Rough figures, taken from calculations and perturbed at random

bixbyite In2O3 (Ia-3), Mg on In's site by approximate HSE (remark: the host may rearrange around Mg_In(+1)) → charge-state transition level (0/+1) referenced to the VBM 0.43 eV
o-HfO<sub>2</sub> (Pca2<sub>1</sub>, No. 29), Lu<sub>Hf</sub> by approximate HSE → charge-state transition level (−1/0) referenced to the VBM 0.33 eV
4H-SiC (P6<sub>3</sub>mc, No. 186), boron replacing silicon complexed with vanadium replacing silicon by approximate HSE → charge-state transition level (−2/−1) referenced to the VBM 2.39 eV